According to an ML model of a learned potential, amorphous Ge20As18Se62 has a volumetric mass density of 4.04 g/cc.

At the ML model of a learned potential level, amorphous As–Se (40 at.% As and 60 at.% Se) shows a volumetric mass density of 4.23 g/cc.

According to an ML model of a learned potential, amorphous Si15Se66S19 has a volumetric mass density of 3.24 g/cc.

At the ML model of a learned potential level, amorphous SiAlYO$_{x}$N$_{y}$ (Si:Al:Y = 68:25:7, O:N = 72:28) shows a volumetric mass density of 2.84 g/cc.

According to an ML model of a learned potential, amorphous Sr$_{0.66}$Si$_{0.22}$Mg$_{0.06}$Ta$_{0.06}$O$_{1.31}$ has a volumetric mass density of 4.33 g/cc.

According to an ML model of a learned potential, amorphous Si57La37Ti6 oxide has a volumetric mass density of 3.97 g/cc.

At the ML model of a learned potential level, amorphous Ga$_{0.13}$Se$_{0.42}$S$_{0.45}$ shows a volumetric mass density of 3.30 g/cc.

According to an ML model of a learned potential, amorphous Sr56As44 oxynitride with 9% N has a volumetric mass density of 4.27 g/cc.

According to an ML model of a learned potential, amorphous Ge$_{0.35}$Si$_{0.11}$Te$_{0.11}$Se$_{0.43}$ has a volumetric mass density of 4.37 g/cc.

At the ML model of a learned potential level, amorphous Ga$_{0.09}$Ge$_{0.13}$Sb$_{0.65}$S$_{0.13}$ shows a volumetric mass density of 5.48 g/cc.

At the ML model of a learned potential level, amorphous Sc48Cr46Ga6 oxide shows a volumetric mass density of 3.89 g/cc.

At the ML model of a learned potential level, amorphous Si$_{0.51}$Sc$_{0.34}$Sr$_{0.15}$O$_{1.68}$ shows a volumetric mass density of 3.13 g/cc.

According to an ML model of a learned potential, amorphous Ga$_{0.08}$Ge$_{0.08}$Te$_{0.84}$ has a volumetric mass density of 5.52 g/cc.

At the ML model of a learned potential level, amorphous Si48Sc31Y21 oxynitride with 21% N shows a volumetric mass density of 3.58 g/cc.

According to an ML model of a learned potential, amorphous Ge$_{0.3}$Si$_{0.54}$As$_{0.16}$ has a volumetric mass density of 4.17 g/cc.

At the ML model of a learned potential level, amorphous Si78Ti14Sc8 oxynitride with 20% N shows a volumetric mass density of 2.62 g/cc.